formula  functional  remark  conduction band offset (insulator minus the semiconductor) [eV]
amorphous Ga0.8Nb0.2O1.7 on 4H-SiC  ML-r2SCAN with hybrid band edges  a learned potential made the glass; this method failed a lab check  -0.25
4H-SiC/a-Si₀.₉Ge₀.₁O₂ interface  ML-r2SCAN with hybrid band edges  a learned potential made the glass; this method failed a lab check  2.59
amorphous Sm0.9Al0.1O1.5 on 4H-SiC  ML-r2SCAN with hybrid band edges  a learned potential made the glass; this method failed a lab check; 4f levels left out  -0.08
GaSb/a-B₀.₈Sr₀.₂O₁.₄ interface  ML-r2SCAN with hybrid band edges  a learned potential made the glass; this method failed a lab check  3.35
1L-MoS₂/a-Si₀.₈Ge₀.₂O₁.₇₁N₀.₁₉ interface  ML-r2SCAN with hybrid band edges  a learned potential made the glass; this method failed a lab check  2.39
In₂AsP/a-Si₀.₈Er₀.₂O₁.₉ interface  ML-r2SCAN with hybrid band edges  a learned potential made the glass; this method failed a lab check; 4f levels left out  4.33
1L-MoS₂/a-Si₀.₅Ta₀.₅O₁.₉₃N₀.₂₁ interface  ML-r2SCAN with hybrid band edges  a learned potential made the glass; this method failed a lab check  1.35
Si/a-Ta₀.₅Si₀.₅O₁.₆₄N₀.₄₁ interface  ML-r2SCAN with hybrid band edges  a learned potential made the glass; this method failed a lab check  0.85
amorphous P0.6Nd0.4O2.1 on monolayer MoS2  ML-r2SCAN with hybrid band edges  a learned potential made the glass; this method failed a lab check; 4f levels left out  3.42
Ge/a-Tm₀.₇Si₀.₃O₁.₆₅ interface  ML-r2SCAN with hybrid band edges  a learned potential made the glass; this method failed a lab check; 4f levels left out  3.17
Ga₂AsSb/a-Hf₀.₉Al₀.₁O₁.₁₉N₀.₅₁ interface  ML-r2SCAN with hybrid band edges  a learned potential made the glass; this method failed a lab check  1.95
Ge/a-Dy₀.₉Zr₀.₁O₁.₅₅ interface  ML-r2SCAN with hybrid band edges  a learned potential made the glass; this method failed a lab check; 4f levels left out  2.48
4H-SiC/a-Lu₀.₆P₀.₄O₁.₁₆N₀.₅ interface  ML-r2SCAN with hybrid band edges  a learned potential made the glass; this method failed a lab check  1.58
SiGe/a-BeCaO₂ interface  ML-r2SCAN with hybrid band edges  a learned potential made the glass; this method failed a lab check  2.35
GaN/a-Tb₀.₇Ga₀.₃O₁.₅ interface  ML-r2SCAN with hybrid band edges  a learned potential made the glass; this method failed a lab check; 4f levels left out  1.15
amorphous Hf0.6Ga0.4O1.8 on Si  ML-r2SCAN with hybrid band edges  a learned potential made the glass; this method failed a lab check  0.98
SiGe₃/a-Tb₀.₇Ca₀.₃O₁.₃₅ interface  ML-r2SCAN with hybrid band edges  a learned potential made the glass; this method failed a lab check; 4f levels left out  2.06
amorphous SrS on GaN  ML-r2SCAN with hybrid band edges  a learned potential made the glass; this method failed a lab check  1.03
1L-MoTe₂/a-HfO₁.₂₂N₀.₅₂ interface  ML-r2SCAN with hybrid band edges  a learned potential made the glass; this method failed a lab check  1.44
GaAs/a-Si₀.₆Ho₀.₄O₁.₈ interface  ML-r2SCAN with hybrid band edges  a learned potential made the glass; this method failed a lab check; 4f levels left out  2.95
amorphous Lu0.9Hf0.1O1.55 on monolayer MoS2  ML-r2SCAN with hybrid band edges  a learned potential made the glass; this method failed a lab check  3.20
1L-MoS₂/a-Ba₀.₇Ga₀.₃O₁.₁₅ interface  ML-r2SCAN with hybrid band edges  a learned potential made the glass; this method failed a lab check  3.05
4H-SiC/a-Al₀.₈Dy₀.₂O₁.₀₉N₀.₂₇ interface  ML-r2SCAN with hybrid band edges  a learned potential made the glass; this method failed a lab check; 4f levels left out  0.66
amorphous Hf2Tb2O7 on 4H-SiC  ML-r2SCAN with hybrid band edges  a learned potential made the glass; this method failed a lab check; 4f levels left out  0.43
amorphous B0.7La0.3O1.5 on GaN  ML-r2SCAN with hybrid band edges  a learned potential made the glass; this method failed a lab check  3.33
amorphous Lu0.6Mg0.4O1.3 on 4H-SiC  ML-r2SCAN with hybrid band edges  a learned potential made the glass; this method failed a lab check  0.00
4H-SiC/a-Mg₀.₆Zr₀.₄O₁.₄ interface  ML-r2SCAN with hybrid band edges  a learned potential made the glass; this method failed a lab check  0.46
4H-SiC/a-Sn₀.₈La₀.₂O₁.₃₈N₀.₃₅ interface  ML-r2SCAN with hybrid band edges  a learned potential made the glass; this method failed a lab check  -1.52
GaN/a-Ba₀.₈Ge₀.₂O₁.₂ interface  ML-r2SCAN with hybrid band edges  a learned potential made the glass; this method failed a lab check  1.10
SiGe/a-Sc₀.₆Y₀.₄O₁.₅ interface  ML-r2SCAN with hybrid band edges  a learned potential made the glass; this method failed a lab check  2.10
SiGe₃/a-Si₀.₇Ta₀.₃O₂.₁₅ interface  ML-r2SCAN with hybrid band edges  a learned potential made the glass; this method failed a lab check  2.26
4H-SiC/a-Sc₀.₉Nd₀.₁O₁.₂₉N₀.₁₄ interface  ML-r2SCAN with hybrid band edges  a learned potential made the glass; this method failed a lab check; 4f levels left out  0.37